A fitted model's guesses for known or invented materials:

With ML-DFT-r2SCAN, we obtain for an intermetallic MgCo₄In(100) slab (space group F4̄3m, no. 216) a work function of 4.0 eV.
Calculations on an intermetallic MgTi₄Re₂(011̄8) slab (space group R3̄m, no. 166) with ML-DFT-r2SCAN yield a work function of 3.9 eV.
Calculations on an intermetallic Hf₃Co₂Cu₃(101) slab (space group P4₂/mnm, no. 136) with ML-DFT-r2SCAN yield a work function of 3.9 eV.
Calculations on the (101) surface of NiRhSi (space group P4/nmm) with ML-DFT-r2SCAN yield a work function of 4.8 eV.
With ML-DFT-r2SCAN, we obtain for the (111) facet of indium titanium telluride (InTi₂Te₄) (space group Fd3̄m, no. 227) a work function of 4.2 eV.
With ML-DFT-r2SCAN, we obtain for the (111) facet of nickel cadmium boride (Ni₃CdB) (space group Pm3̄m, no. 221) a work function of 4.9 eV.
Calculations on a Ge₃OSr(221) slab (space group Pm3̄m, no. 221) with ML-DFT-r2SCAN yield a work function of 3.7 eV.
Calculations on the (001) surface of Pt3Sn2 (space group Pnma) with ML-DFT (LDA) yield a work function of 4.9 eV.
Calculations on an Al₈Sc₂Te(112) slab (space group P4/mmm, no. 123) with ML-DFT-r2SCAN yield a work function of 4.1 eV.
With ML-DFT-r2SCAN, we obtain for an intermetallic Rb₆PdPb₂(011̄2) slab (space group R3̄m, no. 166) a work function of 1.8 eV.
Calculations on an intermetallic ZrTiAl(011̄2) slab (space group P3̄m1, no. 164) with ML-DFT-r2SCAN yield a work function of 3.9 eV.
With ML-DFT-PBEsol, we obtain for the (105) facet of scandium gold oxide (Sc₃Au₂O) (space group Immm, no. 71) a work function of 3.5 eV.
With ML-DFT-r2SCAN, we obtain for a C₂SeZr₄(011̄5) slab (space group R3̄m, no. 166) a work function of 3.3 eV.
With ML-DFT-r2SCAN, we obtain for an intermetallic Ca₂IrGa(101̄) slab (space group P2₁/m, no. 11) a work function of 2.6 eV.
With ML-DFT-r2SCAN, we obtain for the (101̄2) facet of scandium hafnium phosphide (Sc₂Hf₃P₄) (space group P3̄m1, no. 164) a work function of 3.7 eV.
Calculations on an intermetallic ScAl₅(202̄1) slab (space group P6/mmm, no. 191) with ML-r2SCAN+rVV10 yield a work function of 4.2 eV.
With ML-DFT-r2SCAN, we obtain for the (011) facet of dysprosium zirconium germanide (Dy₂Zr₃Ge₄) (space group Pnma, no. 62) a work function of 3.6 eV.
Calculations on a Mg₂SeTe₂(100) slab (space group R3̄m, no. 166) with ML-r2SCAN+rVV10 yield a work function of 5.2 eV.
Calculations on an intermetallic BaIrSn₂(001) slab (space group Cmcm, no. 63) with ML-DFT-r2SCAN yield a work function of 3.6 eV.
With ML-DFT-r2SCAN, we obtain for an intermetallic LaMo₂Pt₄(112) slab (space group I4/mmm, no. 139) a work function of 3.9 eV.
With ML-DFT-r2SCAN, we obtain for the (301) facet of strontium nickel germanide (SrNiGe₃) (space group I4mm, no. 107) a work function of 3.8 eV.
Calculations on a L21-AlNi₂Ti(111) slab with ML-DFT-r2SCAN yield a work function of 4.1 eV.
Calculations on the (110) facet of potassium sodium copper oxide (KNaCu₆O₈) (space group Pm3̄n, no. 223) with ML-DFT-r2SCAN yield a work function of 5.1 eV.
With ML-DFT-r2SCAN, we obtain for a C₃NSi₂Ti₁₀(210) slab (space group F4̄3m, no. 216) a work function of 3.6 eV.
Calculations on the (111) surface of CrCo5P (space group P4/mmm) with ML-DFT-r2SCAN yield a work function of 4.6 eV.
With ML-DFT-r2SCAN, we obtain for the (100) facet of aluminum platinum silicide (Al₂Pt₄Si₃) (space group Cmce, no. 64) a work function of 4.8 eV.
With ML-DFT-r2SCAN, we obtain for a CSbZr₃(010) slab (space group Cmcm, no. 63) a work function of 4.4 eV.
With ML-DFT-r2SCAN, we obtain for the (110) surface of TbDy2Ba (space group Pnma) a work function of 2.8 eV.
Calculations on a N₄O₃Sc₇(0001) slab (space group R3m, no. 160) with ML-DFT-r2SCAN yield a work function of 4.3 eV.
Calculations on a N₃ORe₄(0001) slab (space group P6̄m2, no. 187) with ML-DFT-r2SCAN yield a work function of 6.2 eV.
With ML-DFT-r2SCAN, we obtain for the (10-13) surface of CsAu3In6 (space group P-3m1) a work function of 3.4 eV.
With ML-DFT-r2SCAN, we obtain for the (001) surface of Mg4Hg3In (space group Pmmm) a work function of 4.0 eV.